These calculated values have been blurred a little, so none is exact

formula & symmetry & system & theory & remark & result \\
\hline
α-quartz SiO₂ & P3₂21 & tin on the silicon site neighboring an oxygen self-interstitial & approximate HSE & - & association energy (neutral defects, positive = bound) -0.25 eV \\
sapphire (Al₂O₃) & - & nitrogen on the oxygen site neighboring zinc on the aluminum site & approximate HSE & N_O–Zn_Al(+4) may not be converged & association energy (N(O)³⁺ + Zn(Al)⁺ → (N(O)–Zn(Al))⁴⁺, positive = bound) 1.8 eV \\
c-Si & - & gallium substitutional neighboring the hydrogen interstitial & approximate HSE & - & association energy (Ga(Si)⁻ + Hᵢ⁺ → (Ga(Si)–Hᵢ)⁰, positive = bound) 1.01 eV \\
4H-SiC & P6₃mc & boron on the carbon site neighboring a carbon self-interstitial & approximate HSE & - & association energy (B(C)⁻ + Cᵢ⁰ → (B(C)–Cᵢ)⁻, positive = bound) 1.11 eV \\
zinc-blende GaAs & - & carbon on the arsenic site neighboring carbon on the arsenic site & approximate HSE & - & association energy (C(As)⁻ + C(As)⁻ → (C(As)–C(As))²⁻, positive = bound) -0.69 eV \\
alpha-GaN & - & arsenic on the nitrogen site neighboring a gallium vacancy & approximate HSE & As_N–v_Ga can rearrange into a lower defect & association energy (As(N)⁰ + V(Ga)³⁻ → (As(N)–V(Ga))³⁻, positive = bound) 1.64 eV \\
HfZrO₄ & Pc & gallium on the hafnium site neighboring tantalum on the hafnium site, ordered mixed crystal & approximate HSE & - & association energy (Ga(Hf)⁻ + Ta(Hf)⁻ → (Ga(Hf)–Ta(Hf))²⁻, positive = bound) 0.11 eV \\
fluorite CaF₂ & - & sodium on the calcium site neighboring yttrium on the calcium site & approximate HSE & the host may rearrange around Na_Ca–Y_Ca(-2); the host may rearrange around Y_Ca(-1) & association energy (Na(Ca)⁻ + Y(Ca)⁻ → (Na(Ca)–Y(Ca))²⁻, positive = bound) -0.38 eV \\
beta-Ga₂O₃ & - & carbon on the oxygen site neighboring zinc on the gallium site & approximate HSE & the host may rearrange around C_O–Zn_Ga(+5); C_O–Zn_Ga(+5) may not be converged & association energy (C(O)⁴⁺ + Zn(Ga)⁺ → (C(O)–Zn(Ga))⁵⁺, positive = bound) 4.26 eV \\
baddeleyite-type HfO₂ & - & fluorine on the oxygen site neighboring scandium on the hafnium site & approximate HSE & - & association energy (neutral defects, positive = bound) 5.11 eV \\
InGaZnO4 & P2/m & Sn on Ga's site next to interstitial F, an ordered alloy & approximate HSE & F_i can rearrange into a lower defect & association energy (neutral defects, positive = bound) 2.93 eV \\
2H-AlN & - & calcium on the aluminum site neighboring germanium on the aluminum site & approximate HSE & - & association energy (Ca(Al)⁻ + Ge(Al)⁺ → (Ca(Al)–Ge(Al))⁰, positive = bound) 0.87 eV \\